Estimates from a network trained on simulations for possibly hypothetical materials:

ML-r2SCAN with HSE06 band edges run on Mo₃P contact to Ge(001) (remark: this method failed a lab check) finished: hole Schottky barrier = 0.03 eV